Surrogate-model predictions

When Pm-3n Nb3Au(110) on P63/mmc Lu(0001) is calculated with ML-predicted r2SCAN+rVV10, the work of separation per unit area is 3.66 J/m2.

When a Cr(110)/ZnF₂(100) stack is calculated with ML-predicted r2SCAN+rVV10 (remark: this method has passed no lab check, and failed one on pairs that react), the interface separation energy is 2.07 J/m2.

When a tetragonal Nb₅Si₃(100)/hexagonal LiPd(10-10) junction is calculated with ML-predicted r2SCAN+rVV10, the work of separation per unit area is 3.31 J/m2.

We ran ML-predicted r2SCAN+rVV10 on a cubic Au(100)/orthorhombic ZrGe(010) junction and found that its work of separation per unit area is 2.73 J/m2.